Machine-learning estimates for materials that may not exist (not first-principles results)

| Formula | Symmetry | Case | Functional | Result |
|---|---|---|---|---|
| NiGe(YO3)2 | R-3 | at 300 K | ML-r2SCAN+U | κL (isotopically pure) 3 W/mK |
| NaCu2SiAuO6 | P-421m | - | ML-r2SCAN | average lattice thermal conductivity κL at 300 K without isotope scattering (Boltzmann transport equation, r2SCAN) 3 W/mK |
| Hf9UAg13S27 | P-4m2 | - | ML-r2SCAN+rVV10 | average lattice thermal conductivity κL at 300 K without isotope scattering (Boltzmann transport equation, r2SCAN) 0.9 W/mK |
| CuCd2GaS4 | I-42m | T/K = 300 | ML-r2SCAN+rVV10 | κL (isotopically pure) 6 W/mK |
| Lu2Zn2O5 | P42/m | T/K = 300 | ML-r2SCAN | κL (isotopically pure) 7 W/mK |
| TlMoBr6 | P-1 | T/K = 300 | ML-r2SCAN+U | κL (isotopically pure) 0.6 W/mK |
| BaSb2O4 | P42/mbc | T/K = 300 | ML-r2SCAN+U | κL (isotopically pure) 1.7 W/mK |
| ordered BaSe0.25Te0.75 | Pm-3m | - | ML-r2SCAN | average lattice thermal conductivity κL at 300 K without isotope scattering (Boltzmann transport equation, r2SCAN) 5 W/mK |
| CdCsSbTe | R3m | at 300 K | ML-r2SCAN+rVV10 | κL (isotopically pure) 1.1 W/mK |
| PbCrO4 | Pnma | T/K = 300 | ML-r2SCAN | κL (isotopically pure) 0.9 W/mK |
| CuCrTiO4 | P21/m | at 300 K | ML-r2SCAN+U | κL (isotopically pure) 6 W/mK |
| BaZn2O3 | Cmc21 | temperature: 300 | ML-r2SCAN | average lattice thermal conductivity κL at 300 K without isotope scattering (Boltzmann transport equation, r2SCAN) 4 W/mK |
| SrNi2(PO4)2 | R-3 | T/K = 300 | ML-r2SCAN+U | κL (isotopically pure) 2.6 W/mK |
| MgZnFe2Se5 | P-1 | T/K = 300 | ML-r2SCAN | κL (isotopically pure) 2.2 W/mK |
| RaGa4O7 | P63/m | - | ML-r2SCAN | average lattice thermal conductivity κL at 300 K without isotope scattering (Boltzmann transport equation, r2SCAN) 6 W/mK |
| CaV2S6 | C2/m | - | ML-r2SCAN+rVV10 | average lattice thermal conductivity κL at 300 K without isotope scattering (Boltzmann transport equation, r2SCAN) 3.0 W/mK |
| Sr3Fe3PGe2O14 | P321 | T/K = 300 | ML-r2SCAN+U | κL (isotopically pure) 1.2 W/mK |
| scheelite-type NaYMo2O8 | I-4 | T/K = 300 | ML-r2SCAN | κL (isotopically pure) 2.7 W/mK |
| PbSnF4 | I4/mcm | T/K = 300 | ML-r2SCAN | κL (isotopically pure) 1.2 W/mK |
| Al2SnO4Br2 | Pnma | T/K = 300 | ML-r2SCAN | κL (isotopically pure) 5 W/mK |
| LaYPo3 | Pnma | T/K = 300 | ML-r2SCAN+rVV10 | κL (isotopically pure) 1.0 W/mK |
| CuSi11N11 | P3m1 | temperature: 300 | ML-r2SCAN | average lattice thermal conductivity κL at 300 K without isotope scattering (Boltzmann transport equation, r2SCAN) 48 W/mK |
| Y3(AlO3)Se3 | P-1 | at 300 K | ML-r2SCAN | κL (isotopically pure) 3.0 W/mK |
| La3Tm3InIr3S15 | R3 | temperature: 300 | ML-r2SCAN+rVV10 | average lattice thermal conductivity κL at 300 K without isotope scattering (Boltzmann transport equation, r2SCAN) 1.7 W/mK |
| CsKCu2TeS | C2 | - | ML-r2SCAN+rVV10 | average lattice thermal conductivity κL at 300 K without isotope scattering (Boltzmann transport equation, r2SCAN) 0.6 W/mK |
| BiTiSbO6 | P312 | T/K = 300 | ML-r2SCAN | κL (isotopically pure) 2.8 W/mK |
| Cd2ZnTe3 | Cc | T/K = 300 | ML-r2SCAN+rVV10 | κL (isotopically pure) 4 W/mK |
| Li2ZnSnTe2S2 | C2 | - | ML-r2SCAN+rVV10 | average lattice thermal conductivity κL at 300 K without isotope scattering (Boltzmann transport equation, r2SCAN) 5 W/mK |
| EuGeBr2Cl2 | P4/nmm | T/K = 300 | ML-r2SCAN | κL (isotopically pure) 0.8 W/mK |
| BeS | F-43m | T/K = 300 | ML-r2SCAN | κL (isotopically pure) 173 W/mK |
| EuHO | R-3m | - | ML-r2SCAN | average lattice thermal conductivity κL at 300 K without isotope scattering (Boltzmann transport equation, r2SCAN) 15 W/mK |
| Sr2InNbO6 | P3121 | at 300 K | ML-r2SCAN | κL (isotopically pure) 2.4 W/mK |